At the ML-DFT-PBEsol level, SnNi5AsP4(0001) (No. 164) shows a work function of 4.66 eV.
According to ML-r2SCAN+rVV10 with HSE06 band edges, Pnma CaTiO3(001) on P-4m2 CdZnTe2(100) [zincblende (110)] has a VBM of the film relative to the substrate of -2.91 eV.
At the ML-r2SCAN+rVV10 with HSE06 band edges level, a S interstitial in ScAgBaS3 (No. 11) (remark: further charges may be stable) shows a (+1/0) donor level above the valence band of 0.14 eV.
According to an ML model of the study of adsorption in HSE06 (starting from r2SCAN+rVV10's structures), Zr2NbAlB6W6(130) (No. 63) has an energy of sulfur adsorption with the Heyd–Scuseria–Ernzerhof (HSE06) functional of -3.07 eV.
According to ML-DFT-r2SCAN, CsNaSn2 (P21/c) has a hole eff. mass of 1.09 m_e.
According to ML-DFT-r2SCAN, Sn4Ga15Sb2(11-20) (No. 174) has a γ_surf of 0.47 J/m².
At the ML-r2SCAN+D4 level, Na4BaHClO5 (No. 2) shows a bulk modulus B of 43.2 GPa.
According to ML-DFT-r2SCAN, a neutral Au monovacancy in Ga2Au3 (No. 164) (μ_Au at the Au-rich limit) has a defect formation energy of 0.33 eV.
At the ML-DFT-r2SCAN level, ordered Sn0.125Ge0.75Si0.125 (No. 121) (temperature: 300) shows a Tr(κL)/3 of the isotopically pure material at room temperature (BTE, r2SCAN functional) of 37 W/m-K.
According to ML-DFT-r2SCAN, copper dissolved at low concentration in fcc Au has a ΔH_sol (elemental solute reference) of 0.02 eV.
According to ML-r2SCAN+rVV10, I41/amd Zr9S2(001) on P-6m2 InSe(0001), fit 2 (remark: this method failed a lab check) has a work of separation of 2.34 J/m².
According to an ML model of the study of adsorption in HSE06+D4 (starting from r2SCAN's structures), ordered Ti0.2Zr0.8C(10-110) (No. 166) has an adsorption energy E_ads of OH calculated using HSE06 with the D4 dispersion correction of -0.26 eV.